Estimates, from a fitted model

For each compound: ML-estimated bulk modulus [GPa]; ML-estimated room-temperature thermal conductivity [W/(m K)]; ML-estimated mean atomic volume [Å³]; ML-estimated highest zone-center phonon frequency [cm⁻¹]
Ti$_{0.9}$Sc$_{0.1}$ intermetallic, 96, 13.0, 18.1, 269
Os(SeO4)2, 24.5, 2.52, 14.7, 1004
TaAg$_{3}$O$_{4}$ (tantalum silver oxide), 93, 1.33, 14.2, 745
Mn$_{3}$Te$_{4}$ (manganese telluride), 28.8, 1.99, 25, 192
Cu$_{2}$SeS$_{3}$, 78, 11.9, 17.4, 418
La$_{1.8}$Ce$_{0.2}$C$_{2.949}$ (lanthanum cerium carbide), 90, 2.69, 17.2, 1229
MnSrP$_{2}$H$_{2}$O$_{8}$, 63, 1.61, 11.3, 2166
Cr2GeO4, 133, 3.61, 11.1, 722
NaMn$_{4}$O$_{6}$ (sodium manganese oxide), 128, 3.02, 10.6, 676
Dy2Ir12As7, 217, 5.6, 15.8, 282
Sr$_{4}$Mn$_{2}$CuO$_{9}$ (strontium manganese copper oxide), 123, 1.86, 13.0, 678
EuBr2, 28.8, 1.02, 32, 146
PbI$_{3}$ (lead iodide) (Pnma, #62), 13.1, 0.428, 41, 140
SmMgO3, 148, 4.56, 11.7, 652
Hg$_{2}$Mo$_{2}$Na$_{2}$Zr intermetallic, 55, 13.6, 21, 303
TaCdAs (tantalum cadmium arsenide), 117, 4.70, 18.7, 251
Y$_{2}$N$_{3}$ (yttrium nitride) (I$\bar{4}$3d, #220), 144, 5.7, 13.9, 880
Fe$_{2}$InTlSe$_{3}$S$_{2}$, 30.3, 1.44, 25, 360
Ca$_{2}$AlReO$_{6}$ (calcium aluminum rhenium oxide), 184, 4.42, 10.9, 792
CaGd2Al2O7, 179, 2.97, 11.1, 745
Hf6N11Y3, 195, 3.61, 12.7, 718
Ca$_{0.7}$Ba$_{0.3}$H$_{2}$O$_{2}$, 32.3, 5.5, 11.4, 4058
Zr$_{3}$C$_{2}$S, 187, 24.9, 14.5, 556
La$_{2}$Pt$_{2}$S$_{5}$ (lanthanum platinum sulfide), 94, 2.45, 21, 350
Pt$_{4}$Sb$_{5.86}$Ge$_{6.14}$, 124, 7.1, 22, 250
Ba$_{0.5}$Sr$_{0.5}$FeO$_{2.5}$ (barium strontium iron oxide), 120, 3.54, 13.8, 686
Fe$_{0.95}$Cr$_{0.05}$ intermetallic, 155, 39.8, 11.9, 322
CePt$_{3}$B$_{0.3}$Si$_{0.7}$, 148, 9.3, 17.2, 460
Ta$_{4}$N$_{3}$ (tantalum nitride), 315, 23.2, 11.9, 616
Ta$_{2}$Al$_{3}$ intermetallic, 159, 14.9, 16.2, 439
Au$_{1.2}$Pt$_{0.8}$ intermetallic, 215, 134, 16.1, 164
Sm$_{0.9}$Gd$_{0.1}$AlO$_{3}$ (samarium gadolinium aluminum oxide), 197, 5.01, 10.6, 763